Approximate values: calculated results with some random noise added.

Q: What is the approximate r2SCAN E_m in the (0 0 1) plane for Fe migration by the interstitial mechanism in GaN (P63mc, wurtzite, charge +1, unpaired electrons: 3)? A: 0.8 eV.
The approximate HSE06 value of the E_m in the (0 0 1) plane for B migration by the interstitial mechanism in Si2N2O (Cmc21, orthorhombic, charge -1) is about 3.45 eV.
We consider C_i diffusion in ordered zinc-blende In0.5Ga0.5As (q = +2), for which the approximate r2SCAN E_m in the (0 0 1) plane is about 0.9 eV.
The short answer is that the approximate r2SCAN barrier to migration in the [0 0 1] direction for Si_i diffusion in polar orthorhombic hafnium oxide (q = 0) is 1.85 eV.
Turning to Cl migration by the vacancy mechanism in BeO (P63mc, wurtzite, on O's site, paired with a vacancy of O, charge +3) (remark: The guest and the vacancy have formal charges of one sign, so they may repel, and be kept together only by the definition), the approximate r2SCAN E_m in the (0 0 1) plane amounts to 2.6 eV.
Question: For He migration by the interstitial mechanism in Ni (Fm-3m, fcc), what is the migration barrier in all three dimensions in approximate r2SCAN? Answer: 0.53 eV.
Using approximate r2SCAN, we find that the barrier to migration in the [0 1 0] direction for Pt_i diffusion in orthorhombic yttrium fluoride (q = 0) is 0.91 eV.
Next is Br_i diffusion in ordered zinc-blende Si0.5Ge0.5 (q = +1) (remark: At the highest saddle the closed shell isn't the lowest electronic state), where approximate r2SCAN puts the migration barrier in all three dimensions at about 2.28 eV.
Question: For vacancy-mediated B diffusion on the La sublattice in hexagonal lanthanum oxide (q = -3), what is the E_m in the (0 0 1) plane in approximate r2SCAN? Answer: about 1.29 eV.
System: In_i diffusion in zinc-blende ZnSe (q = +1); functional: approximate HSE06; migration barrier in all three dimensions: 0.7 eV.
Approximate HSE06 | Pt migration by the interstitial mechanism in Si3N4 (P63/m, β-phase, charge 0) | barrier to migration in the [0 0 1] direction | about 0.5 eV
The approximate r2SCAN result for the E_m in the (0 0 1) plane of vacancy-mediated Si diffusion on the La sublattice in hexagonal lanthanum oxide (q = -2) (remark: The lowest form's or the saddle's largest moves, in the smaller cell and then in HSE06, add up to over 0.8 Å, so HSE06's value is less sure) is 2.44 eV.
For a system consisting of Sn_i diffusion in rock-salt magnesium oxide (q = +4), the approximate HSE06 migration barrier in all three dimensions is 3.44 eV.
For Pt migration by the interstitial mechanism in SiO2 (P3221, α-quartz, charge 0), the barrier to migration in the [0 0 1] direction expected from approximate HSE06 is 0.3 eV.
Turning to Fe_i diffusion in β-silicon nitride (q = +1, unpaired electrons: 3), the approximate r2SCAN barrier to migration in the [0 0 1] direction amounts to about 0.17 eV.
The approximate r2SCAN functional places the E_m in the (0 0 1) plane for vacancy-mediated S diffusion on the O sublattice in tetragonal tin monoxide (q = +2) at 1.09 eV.
In this work, the migration barrier in all three dimensions for Sn_i diffusion in garnet YAG (q = +2) at the approximate r2SCAN level is about 0.84 eV.
Note on vacancy-mediated Sc diffusion on the Hf sublattice in monoclinic hafnium oxide (q = -5) (remark: The guest and the vacancy have formal charges of one sign, so they may repel, and be kept together only by the definition): barrier to migration in the [0 0 1] direction with approximate HSE06 is about 2.03 eV.
